Machine-learning estimates, not calculations

compound, symmetry, system, theory, result
monoclinic HfO2, P21/c, nearest-neighbour pair of one Si atom in place of a host Hf atom and a single Ni interstitial, estimated HSE06, binding energy (positive if they attract) (Si_Hf(0) + Ni_i(+3) → Si_Hf–Ni_i(+3)) 1.49 eV
4H-SiC, P63mc, sulfur replacing a carbon atom paired with sulfur substituting for carbon, ML-HSE06, binding energy (positive if they attract) (Fermi level at the valence band's top) -1.84 eV
α-Al2O3, -, Fe_Al-Al_i complex, ML-HSE06, binding energy of the +1 complex 3 eV
cubic Sc2O3, Ia-3, nearest-neighbor pair of substitutional S on the O sublattice and La in place of one Sc atom, ML-predicted HSE06, binding energy (positive if they attract) (Fermi level at the conduction band's bottom) 0.45 eV
diamond cubic Si, Fd-3m, "Bi on Si's site next to interstitial vanadium (V, which isn't a vacancy)", ML-HSE06, binding energy (positive if bound) for Bi_{Si}⁰ + vanadiumᵢ⁰ ⇌ (Bi_{Si}-vanadiumᵢ)⁰ 0.55 eV
monoclinic Ga2O3, -, "complex of interstitial carbon and an extra, interstitial oxygen atom", ML-estimated HSE06, "energy lowering upon pairing, C_i(+1) + O_i(-2) → C_i–O_i(-1) 1.66 eV"
wurtzite GaN, P63mc, Cr interstitial in the first coordination shell of Cd substituting for Ga, ML-HSE06, pair binding energy at total charge +2 1.98 eV
C, Fd-3m, Cu interstitial with N substituting for C as its nearest neighbour, surrogate HSE06, association energy for N_C(+1) + Cu_i(+1) → N_C–Cu_i(+2) -1.05 eV